Estimated by a model fitted to DFT

Fm-3m YSb(100) on F-43m ScAuSn(100)
functional: estimated r²SCAN+rVV10
remark: this method failed a lab check: work of separation
ideal work of separation (W_sep): 1.93 J/m^2